Formula	Space group	Method	Predicted band gap [eV]
Sc₆SeO₁₂	R-3	ML-HSE06	4.4
Ac₂CoO₄	I4/mmm	ML-HSE06	2.8
Li3In15Sn2S28	P-42m	ML-HSE06	2.0
Hg₂CeBr₂Cl₄	C2/m	ML-HSE06	2.1
NaSc₂AsS₂	Cmcm	ML-DD-r2SCANH with spin-orbit coupling	1.0
MnO3Cl	Cmc21	ML-HSE06+D3	2.5
NiP₂O₆	P4₂/mnm	ML-HSE06	5.3
Li₂TiMoO₆	R3	ML-HSE06	4.0
TiNbN₂	P6₃/mmc	ML-HSE06	0.0
C₁₄Li₁₆N₁₀O₈P₂	P-1	ML-HSE06	4.9
LaZnO₂	Pmm2	ML-HSE06	0.0
SrBi2S4	Pnma	ML-DD-r2SCANH with spin-orbit coupling	1.8
CH₃O₃PPb	R-3	ML-HSE06	5.5
LaVO4	I41md	ML-HSE06	4.0
Rb4Ru2OF10	I4/mmm	ML-HSE06	2.2
CuMgGe₃N₅	P2₁	ML-DD-r2SCANH with spin-orbit coupling	2.4